Learned estimates of DFT results for known or invented materials (not simulated directly):

We ran ML-r2SCAN+rVV10 with HSE06 band edges on a substitutional fluorine impurity at the selenium site in Sb₂Se₃ (space group C2/m) (optimal growth conditions for forming the defect) (remark: further charges may be stable) and found that its formation energy with Fermi level in mid gap is 0.57 eV.

When the V₃Bi/a-Al₂O₃ interface is calculated with ML-r2SCAN (remark: a learned potential made the glass; this method failed a lab check), the effective work function is 4.18 eV.